These calculated values have been blurred a little, so none is exact

Crystal	Symmetry	System	Theory	Result
HfO2	P21/c	Co migration by the interstitial mechanism, monoclinic, charge 0, unpaired electrons: 1	approximate r2SCAN	migration barrier (within the (1 0 0) plane) 2.18 eV
4H-SiC	-	Ti occupying one Si site paired with C on the Si sublattice at nearest-neighbour distance	approximate HSE06	equilibrium binding energy at the conduction band's bottom -0.04 eV
monoclinic ZrO2	-	C replacing an O atom paired with a Hf atom occupying a Zr site	approximate HSE06	binding energy, neutral complex from neutral partners 0.11 eV
wurtzite GaN	P63mc	nearest-neighbour configuration of Si substituting for Ga and Mn substituting for Ga	approximate HSE06	fixed-charge binding energy (q = +1) -0.12 eV